Please note that all values here are machine-learned estimates of the indicated method's results, not actual calculations or measurements. Some random noise has been added.

Q: What is the ML-HSE06 binding energy (neutral pair relative to its separate neutral parts, positive if bound) for substitutional Zn on the Si site directly beside an interstitial Ta atom in silicon? A: about 1.98 eV.
The best-site segregation energy for Hf on Ge(110) with a single Be atom replacing Ge at the interface (remark: an idealized interface), according to ML-r2SCAN, is -1.25 eV.
For reference, the ML-HSE06 defect-pair binding energy for one Ba atom in place of a host Hf atom and Se occupying one O site on neighbouring sites in HfO2 (P21/c) (remark: all defects neutral) is 1.5 eV.
Note that the ML-HSE06 defect-pair binding energy (all species neutral, positive for attraction) for the product of one Ni atom in an interstitial position falling into the V_O defect in monoclinic ZrO2 is 1.5 eV.
The pairwise binding energy obtained with ML-HSE06 for the Mg vacancy as a nearest neighbour of Au at an interstitial site in MgO (Fm-3m) (remark: all defects neutral) is about 6.7 eV.
If you need the relaxed separation work for an overlayer of Cu3Au(111) on rutile-type TiO2(110) with 9.4e14 Zr atoms per square centimetre at the buried interface (remark: not checked against measurements), ML-r2SCAN gives about 3.07 J/m2.
ML-HSE06 binding energy (neutral pair relative to its separate neutral parts, positive if bound) for a single Sr atom replacing Ge and a single Ba atom replacing Si side by side in SiGe: 2.42 eV.
For V-ended aluminium diboride-type VB2(0001) covered first with 13.0 atoms/nm² of N and then with Bi(0001) (remark: this method has passed no lab check, and failed one on pairs that react), the ML-r2SCAN+rVV10 work of separation (relaxed, with the impurity staying on whichever surface gives the lower energy) is 0.6 J/m².
The defect-defect binding energy obtained with ML-HSE06 for one B atom adsorbed on the sheet and H substituting for S side by side in monolayer MoS2 (remark: all defects neutral) is 2.4 eV.
If you need the segregation energy (best interface site versus semiconductor bulk, negative values favour pile-up) for an interstitial Ti atom at the SiGe(001) face beneath a layer of AuGa (remark: an idealized interface), ML-r2SCAN gives -1.78 eV.
Result for substitutional Y on the Si site directly beside an empty Ge lattice site in SiGe, ordered as zinc blende (the real alloy is random), ML-HSE06 level, neutral-state binding energy: 3.02 eV.
Question: For RuAl(110) on rock salt-type TiC(001) with H at 0.50 monolayer coverage trapped beneath the film (remark: this method has passed no lab check, and failed one on pairs that react), what is the relaxed work of separation (cost per unit area of detaching the film, with the impurity on the more favourable face) in ML-r2SCAN+rVV10? Answer: 1.7 J/m2.
Entry for a film of Cd(0001) on Ti2N(110) (anti-rutile structure) with F impurities at 2.4e14 cm⁻² at the interface (remark: not checked against measurements): ML-r2SCAN relaxed work of separation (impurity left on the energetically preferred surface) = 1.3 J/m².
System: Au on a host lattice site paired with one Sc atom in place of a host Si atom at nearest-neighbour distance in silicon; functional: ML-HSE06; complex binding energy (sum of the two neutral formation energies minus that of the neutral pair): 1.1 eV.
Modelling one Au atom in an interstitial position adjacent to the Te-on-Ge substitution in Ge with ML-HSE06, one finds that the neutral complex binding energy is about 0.63 eV.
The ML-r2SCAN result for the bulk-to-interface transfer energy (dopant energy at the best interface site minus that in the semiconductor) of an interstitial Nb atom at the buried interface of TiAl2 (relaxed from COD 1528043)-covered Si(001) (remark: an idealized interface) is about -1.7 eV.
